According to ML-HSE06 + SOC, Ge0.875Sn0.125/In0.125Al0.5Ga0.375As, pseudomorphic on Si0.25Ge0.75(001) (remark: this method failed a lab check) has a CBO (second layer − the first layer) of 0.3 eV.
At the ML-r²SCAN+rVV10 with HSE06 band edges level, TiSi2(010) (Cmcm)/rhombohedral SrZrN2(10-14) (remark: this method failed a lab check) shows an electron Schottky barrier of -0.2 eV.
At the ML-DD-RSH-CAM level, C on P's site in MgIn4P4Te [Imm2] (remark: further charges may be stable) shows a (0/-) charge transition level above the VBM of 0.0 eV.
According to ML-r²SCAN+rVV10 with HSE06 band edges, Mg(0001) on Al2O3(0001) (corundum structure) has an electron Schottky barrier of 3.8 eV.
At the ML-r²SCAN+U level, SbCrGeO6 [P42nm] (remark: without LO-TO splitting) shows a highest Γ-point phonon frequency of 818 cm^-1.
According to ML-DFT (r2SCAN), NaLiHgO2 [P4/nmm] has an effective mass of a hole (m*_h) of 2.3 m_e.
According to ML-r²SCAN+rVV10 with HSE06 band edges, a film of trigonal SrZn2P2(10-11) on cubic Xe(100) has a VBO (film − the substrate) of 4.5 eV.
At the ML-DFT (r2SCAN) level, a dilute Si solute in Al [Fm-3m] shows an enthalpy of solution from the pure element of 0.7 eV.